Machine-learning estimates for known or invented materials (not calculations)

Task: estimate the ML model of a learned potential result for Si0.52Mg0.27Ta0.13Sc0.08O1.088N0.444 glass.
Answer: volumetric mass density 3.72 g/cc

Task: estimate the ML model of a learned potential result for As30Sb5Se65 glass (at.%).
Answer: volumetric mass density 4.37 g/cc

Task: estimate the ML model of a learned potential result for Ge27Si20As31Te22 glass (at.%).
Answer: volumetric mass density 4.65 g/cc

Q: What does an ML model of a learned potential give for As11Se82S7 glass (at.%)?
A: The volumetric mass density is 3.97 g/cc.